Surrogate-model predictions

We ran estimated r²SCAN+rVV10 on K2Se3(100)/TiPtSn(110) and found that its interfacial work of separation is 1.8 J m-2.
We ran estimated r²SCAN+rVV10 on AlN(0001)A/Hf2N2S(0001) and found that its interfacial work of separation is 3.6 J m-2.